{"compound": "PtLa2O5", "space_group": "C2/c, monoclinic", "method": "ML-r2SCAN and r2SCAN+rVV10", "normal-incidence reflectivity from ε∞": 0.16}
{"compound": "Mn3Zn3In8Bi4O24", "space_group": "F-43m", "method": "ML-r2SCAN+U and HSE06", "normal-incidence reflectivity from ε∞": 0.13}
{"compound": "H12PdC9Se2O9", "space_group": "C2/c, monoclinic", "method": "ML-r2SCAN and r2SCAN+rVV10", "normal-incidence reflectivity from ε∞": 0.08}
{"compound": "Mg5NiO6", "space_group": "C2/m, monoclinic", "method": "ML-DFT (r2SCAN)", "normal-incidence reflectivity from ε∞": 0.09}
{"compound": "Ge10H8MnN6O4S2", "space_group": "P-1", "method": "ML-hybrid DFT (HSE06)", "normal-incidence reflectivity from ε∞": 0.11}
{"compound": "BaFeSnF6", "space_group": "C2, monoclinic", "method": "ML-hybrid DFT (HSE06)", "normal-incidence reflectivity from ε∞": 0.051}
{"compound": "BaMoSiO5", "space_group": "C2/c, monoclinic", "method": "ML-r2SCAN+U and PBEsol+U", "normal-incidence reflectivity from ε∞": 0.21}
{"compound": "BeSnAsP", "space_group": "Cc, monoclinic", "method": "ML-DFT (r2SCAN)", "normal-incidence reflectivity from ε∞": 0.28}
{"compound": "GaSbO4", "space_group": "Cmmm, orthorhombic", "method": "ML-hybrid DFT (HSE06)", "normal-incidence reflectivity from ε∞": 0.11}
{"compound": "Ba2HgI6", "space_group": "P2_1/c, monoclinic", "method": "ML-hybrid DFT (HSE06)", "normal-incidence reflectivity from ε∞": 0.13}
{"compound": "AgBTeSe", "space_group": "I212121", "method": "ML-r2SCAN and r2SCAN+rVV10", "normal-incidence reflectivity from ε∞": 0.25}
{"compound": "CaBe(PO4)I", "space_group": "Cc", "method": "ML-hybrid DFT (HSE06)", "normal-incidence reflectivity from ε∞": 0.07}
{"compound": "NbSc3O8", "space_group": "Cm", "method": "ML-r2SCAN+U and HSE06", "normal-incidence reflectivity from ε∞": 0.11}
{"compound": "Ba3Zr2TiO9", "space_group": "P-3m1", "method": "ML-DFT (r2SCAN)", "normal-incidence reflectivity from ε∞": 0.14}
{"compound": "Fe4AlGeO8", "space_group": "P2_13, cubic", "method": "ML-hybrid DFT (HSE06)", "normal-incidence reflectivity from ε∞": 0.13}
{"compound": "Ca3Sn3I10Br2", "space_group": "Pnnm", "method": "ML-r2SCAN and r2SCAN+rVV10", "normal-incidence reflectivity from ε∞": 0.14}